Estimates for ideal, clean interfaces

Calculations on the V3Si(110) [Pm-3n]/NbIr(110) [P4/mmm] interface with ML-r2SCAN+rVV10 yield a work of separation of 5.11 J/m².

With ML-r2SCAN+rVV10, we obtain for the SrSb2O6(10-12) [P-31m]/SnO(001) [P4/nmm] interface a work of separation of 0.74 J/m².

With ML-r2SCAN+rVV10, we obtain for Si3N4(10−10) (β-silicon nitride structure) with a TiN(001) overlayer (remark: this method failed its lab check) a work of separation of 1.32 J/m².

Calculations on the Bi4Se3(0001) [R-3m]/Mo(110) [Im-3m] interface with ML-r2SCAN+rVV10 yield a work of separation of 2.23 J/m².